Estimates from a network trained on simulations (not simulated directly)

According to ML-r²SCAN, MgB2H8 (I41/a) has a ΔEf of -0.18 eV/atom.

At the ML-r2SCAN+rVV10 level, Bi2Te3 monolayer/ZrC(100) shows an unrelaxed separation energy per unit area of 0.51 J m-2.

According to ML-r²SCAN, rhombohedral HgCd4Mg3S8 (R-3, No. 148) has a hole mass of 1.14 mₑ.

According to ML-r2SCAN+rVV10, amorphous Hf58Al28Sr14 oxide (remark: a learned potential made the glass) has a Young's modulus (Y) of 128 GPa.

At the ML-r²SCAN level, a trigonal PdGe4(10-10) slab (P3_121, No. 152) shows a surface energy per unit area of 0.70 J m-2.

At the ML-r²SCAN level, rhombohedral W2Ti2Zr4NO6 (R-3m, No. 166) shows an elastic shear modulus of 114 GPa.

According to ML-r²SCAN, a monoclinic InCu2La8(100) slab (C2/m, No. 12) has a surface energy per unit area of 0.82 J m-2.

According to ML-r2SCAN with HSE06's shift, amorphous 45ZnO-41SiO2-14WO3 (mol%) (remark: a learned potential made the glass; this method failed a lab check) has a predicted optical gap E_opt from Tauc extrapolation of 4.52 eV.

According to ML-r2SCAN+rVV10, trigonal CaCs2As2Se6 (P-3m1, No. 164) has a CBM effective mass of 0.49 mₑ.

According to ML-RPBE, the (113) surface of HfTi4Mn5 (P4/mmm) has an Ead of N using RPBE of -2.34 eV.

According to ML-r²SCAN, tetragonal SnGa3Au4La2 (P-4m2, No. 115) has a plasma frequency of 4.76 eV.

According to ML-r²SCAN, amorphous 71.3Ta2O5-14.8WO3-8.3Al2O3-5.6Bi2O3 (mol%) (remark: a learned potential made the glass) has a static relative permittivity of 17.0.

At the ML-r²SCAN level, tetragonal Ta2Sb2C (I4/m, No. 87) shows an electron-phonon resistivity at 300 K of 43.6 uOhm cm.

At the ML-r²SCAN level, a film of Ni on SiGe(100) shows an interfacial energy of -0.77 J m-2.

According to ML-RPBE, an orthorhombic NiTaAs(210) slab (Pnma, No. 62) has an Ead of S using RPBE of -1.73 eV.

At the ML-r²SCAN level, monoclinic Al2Ga2YSb5 (C2, No. 5) shows a high-frequency dielectric constant ε∞ (r2SCAN) of 13.8.